Surrogate-model predictions

Within ML-predicted HSE, a Ta-on-Ga substitution neighboring a Ca-on-Ga substitution (TaGa–CaGa) in GaN is found to have a binding energy (positive if they attract) (between neutral defects) of 3.2 eV.